ML-RPBE predicts that the (010) surface of CoPt2 in Pnma has an adsorption energy of N by RPBE of 0.5 eV.

ML-r²SCAN+rVV10 with HSE06 band edges gives an As vacancy in tetragonal Ga2AlAs3 in I-4m2, no. 119 (in the growth that favours it most) (remark: further charges may be stable) a formation energy with Fermi level in mid gap of 2.9 eV.

ML-HSE06 + spin-orbit coupling predicts that the Si1−xGex (x = 0.90625)/In0.375Ga0.625As0.4375P0.5625 heterojunction grown on GaAs(110) (remark: this method failed a lab check) has an electron barrier from the first layer into the second of 0.1 eV.

ML-r²SCAN+rVV10 predicts that monoclinic C12H14CoN4O6S2 in P21/c, no. 14 has a formation energy of -0.4 eV/atom.